Output of a DFT surrogate (not calculations).

formula & space group & theory & remark & result \\
\hline
Th5Pb4 & P6_3/mcm, #193 & ML-DFT (r2SCAN) & - & universal elastic anisotropy index 0.127 \\
Cr4Ni5C3O17 & Pnma, #62 & ML-r2SCAN+U shifted to the HSE06 gap & - & direct optical absorption onset E_onset at 1 μm⁻¹ 3.14 eV \\
CaCsF7 & P2_1/m, #11 & ML-DFT (r2SCAN) & - & m*_DOS (electrons) 14.8 m₀ \\
MgZrCu4 & F-43m, #216 & ML-DFT (r2SCAN) & - & unscreened Drude ħω_p 3.37 eV \\
In(101) on a Ti-terminated Mn5Si3-structured Ti5Si3(0001) substrate & - & ML-r2SCAN+rVV10 & this method failed a lab check & contact angle 0 ° \\
Sn(100) on an In2O3(0001) (corundum type) substrate & - & ML-r2SCAN+rVV10 & this method failed a lab check & work of adhesion (limited to the metal's work of cohesion) 1.03 J/m^2 \\
YIrIn4Ga & P4/mmm & ML-DFT (r2SCAN) & - & reflectivity at 450 nm 56.0 % \\
LiNiPaSe3 & P2_1/m, #11 & ML-r2SCAN+SOC & - & r2SCAN-calculated gap including spin-orbit effects 0.19 eV \\